Machine-learning estimates, not calculations

With ML-estimated r2SCAN+rVV10, we obtain for Lu<sub>2</sub>O<sub>3</sub>(110) with a Mo<sub>3</sub>Si(110) overlayer (remark: this method failed a lab check: work of separation) a work of separation of 2.24 J m-2.
Calculations on Im-3m Ta(110) on Fdd2 Y3Ge5(001) with ML-estimated r2SCAN+rVV10 yield a work of separation of 3.3 J m-2.
With ML-estimated r2SCAN+rVV10, we obtain for CdTe(111)A with a BaTe<sub>3</sub>(101) overlayer a work of separation of 0.43 J m-2.
With ML-estimated r2SCAN+rVV10, we obtain for Ga<sub>7</sub>Te<sub>10</sub>(01-12) with a ZnAl<sub>2</sub>O<sub>4</sub>(110) overlayer a work of separation of 0.9 J m-2.
Calculations on NaCl(110) with a ZrGe<sub>2</sub>(010) overlayer with ML-estimated r2SCAN+rVV10 (remark: this method failed a lab check: work of separation) yield a work of separation of 0.41 J m-2.
With ML-estimated r2SCAN+rVV10, we obtain for Re(0001) on B-ended Mo2B(001) (CuAl2 structure) (remark: this method has passed no lab check, and failed one on pairs that react) a work of separation of 5.42 J m-2.
With ML-estimated r2SCAN+rVV10, we obtain for Pt(001) on Ga2O3(010) (β-gallia structure) (remark: this method failed a lab check: a work of adhesion's change between two substrates) a work of separation of 1.97 J m-2.
With ML-estimated r2SCAN+rVV10, we obtain for K(100) with a Mn<sub>3</sub>Ga(001) overlayer a work of separation of 0.86 J m-2.
With ML-estimated r2SCAN+rVV10, we obtain for Pnma Ni2Si(001) on Pnma TcP3(100) (remark: this method failed a lab check: work of separation) a work of separation of 3.19 J m-2.
With ML-estimated r2SCAN+rVV10, we obtain for Te(10-10) with a NiSb<sub>2</sub>(101) overlayer (remark: this method failed a lab check: work of separation) a work of separation of 0.57 J m-2.
With ML-estimated r2SCAN+rVV10, we obtain for Co<sub>2</sub>FeAl(111) with a NbRh<sub>3</sub>(111) overlayer a work of separation of 4.1 J m-2.
Calculations on cubic GaN(110) with a Ti<sub>2</sub>GaC(0001) overlayer with ML-estimated r2SCAN+rVV10 (remark: this method failed a lab check: work of separation) yield a work of separation of 3.58 J m-2.
With ML-estimated r2SCAN+rVV10, we obtain for AgCd<sub>2</sub>GaS<sub>4</sub>(100) with a HfTe<sub>2</sub>(0001) overlayer (remark: this method failed a lab check: work of separation) a work of separation of 0.26 J m-2.
Calculations on MgPdF<sub>6</sub>(01-12) with an AlGaN<sub>2</sub>(100) [wurtzite (11-20)] overlayer with ML-estimated r2SCAN+rVV10 yield a work of separation of 2.24 J m-2.
With ML-estimated r2SCAN+rVV10, we obtain for In(101) with a Mg(0001) overlayer a work of separation of 1.14 J m-2.
Calculations on BaSrTi<sub>2</sub>O<sub>6</sub>(100) [perovskite (110)] with a K<sub>2</sub>PtS<sub>2</sub>(001) overlayer with ML-estimated r2SCAN+rVV10 yield a work of separation of 0.37 J m-2.